Machine-learning estimates for known or invented materials:

- Ba<sub>0.5</sub>Pb<sub>0.5</sub>Hf<sub>0.75</sub>Ti<sub>0.25</sub>O<sub>3</sub>/Ba<sub>0.5</sub>Sr<sub>0.5</sub>Zr<sub>0.75</sub>Sn<sub>0.25</sub>O<sub>3</sub> grown on SrHf<sub>0.75</sub>Ti<sub>0.25</sub>O<sub>3</sub>(001): an ML model of a dielectric-dependent hybrid + spin-orbit coupling (remark: this method failed a lab check) hole barrier from the first layer into the second 1.08 eV
- β-AlGaO<sub>3</sub>/β-AlIn<sub>x</sub>Ga<sub>1−x</sub>O<sub>3</sub> (x = 0.5) grown on β-Al<sub>1.25</sub>Ga<sub>0.75</sub>O<sub>3</sub>(001): an ML model of a dielectric-dependent hybrid + spin-orbit coupling (remark: this method failed a lab check) hole barrier from the first layer into the second -0.29 eV